Estimated by a model fitted to DFT

1. 4H-SiC, diffusion of interstitial Ca, 2+ charge state: surrogate r2SCAN migration barrier 2.41 eV